Machine-learning estimates, not calculations

4H-SiC (#186), arsenic–vacancy pair moving on the carbon sublattice, 2+ charge state
functional: ML-r2SCAN meta-GGA
migration barrier: 5.35 eV

CdTe (F-43m), Si migration by the vacancy mechanism, zinc-blende, on Cd's site, paired with a vacancy of Cd, charge -2
functional: estimated HSE06 hybrid DFT
migration barrier: 1.74 eV

β-Si3N4 (#176), carbon–vacancy pair moving on the nitrogen sublattice, 2+ charge state
functional: ML-estimated HSE06 hybrid DFT
migration barrier: 4.18 eV

ordered zinc-blende SiGe (#216), interstitial oxygen diffusion, 2- charge state
functional: ML-HSE06 hybrid DFT
migration barrier: 1.91 eV

monoclinic HfO2 (#14), interstitial tungsten diffusion, 6+ charge state
functional: ML-predicted r2SCAN meta-GGA
migration barrier: 2.42 eV

zinc-blende ZnS (#216), niobium–vacancy pair moving on the zinc sublattice, 2- charge state
functional: ML-HSE06 hybrid DFT
migration barrier: 1.59 eV

zircon-type ZrSiO4 (#141), tellurium–vacancy pair moving on the oxygen sublattice, 2+ charge state
functional: surrogate r2SCAN meta-GGA
migration barrier: 3.05 eV

rhombohedral LiTaO3 (#161), iodine–vacancy pair moving on the oxygen sublattice, 3+ charge state
functional: ML-predicted r2SCAN meta-GGA
migration barrier: 2.78 eV

diamond-cubic C (#227), hafnium–vacancy pair moving on the carbon sublattice, 2- charge state
functional: estimated r2SCAN meta-GGA
migration barrier: 8.91 eV

tetragonal ZrO2 (#137), interstitial calcium diffusion, 2+ charge state
functional: surrogate r2SCAN meta-GGA
migration barrier: 1.68 eV

diamond-cubic Ge (#227), palladium–vacancy pair moving on the germanium sublattice, neutral charge state
functional: ML-HSE06 hybrid DFT
migration barrier: 0.98 eV

rhombohedral LaAlO3 (#167), interstitial indium diffusion, 3+ charge state
functional: ML-estimated HSE06 hybrid DFT
migration barrier: 1.21 eV